Estimates from a network trained on simulations for possibly hypothetical materials.

| compound | symmetry | case | method | remark | result |
|---|---|---|---|---|---|
| Sr₂Ca₂P₂O(0 1 0) | #1 | from the bulk band edges | ML-r2SCAN+rVV10 | - | E_vac − E_VBM 2.98 eV |
| CuS(0001) | #166 | - | ML-r2SCAN | - | surface energy 0.25 J/m² |
| Ta₃Al in contact with amorphous Al₂O₃, interfacial oxygen 7 nm⁻² | - | - | ML-r2SCAN | a learned potential made the glass; this method failed a lab check | effective work function 4.01 eV |
| Cu3PtN2 | P-6m2 | (10-10) surface | ML-r2SCAN | - | surface energy 0.87 J/m² |
| melt-quenched amorphous Co–Ta–B (81 at.% Co, 6 at.% Ta and 13 at.% B) | - | - | ML-r2SCAN | a learned potential made the glass | E_form 0.05 eV/atom |
| Zr₂FePdAg₂In₂ | #115 | - | ML-r2SCAN | - | estimated electronic band gap 0.00 eV |
| CaTe | Fm-3m | neutral Ca vacancy, Ca-rich | ML-r2SCAN | - | ΔEf 5.90 eV |
| amorphous Al40In37Ga14Pd9 oxide | - | - | ML-r2SCAN with HSE06's shift | a learned potential made the glass; this method failed a lab check | estimated Tauc bandgap Eg 3.17 eV |
| Th₅Pd₄Cd | #127 | - | ML-HSE06 | - | estimated electronic band gap 0.00 eV |
| ZnNi2F6 | P-31m | (10-11) surface | ML-r2SCAN+U+rVV10 | - | E_vac − E_VBM 8.09 eV |
| La3Li2Au3Tl | Amm2 | Li and Tl on each other's sites, charge: 0 | ML-r2SCAN | - | formation energy of a pair of neighbouring anti-site defects 0.22 eV |
| glassy HfTaOx (Hf:Ta = 97:3) | - | - | ML-r2SCAN with HSE06's shift | a learned potential made the glass; this method failed a lab check | estimated Tauc bandgap Eg 5.32 eV |
| glassy Zr₀.₆₇Hf₀.₂₃Ta₀.₁Ox | - | - | ML-r2SCAN+rVV10 | a learned potential made the glass | E_form -3.61 eV/atom |
| Ti with B in solid solution (400 K) | - | - | ML-r2SCAN | - | GB segregation free energy -0.46 eV |
| TlP₃O₈ | #147 | - | ML-HSEsol | without LO-TO splitting | highest phonon wavenumber at q = 0 (without LO–TO splitting) 1352 cm-1 |
| Pd₃Pt₂Au₄ | #12 | - | ML-r2SCAN | - | plasma frequency ωp 4.87 eV |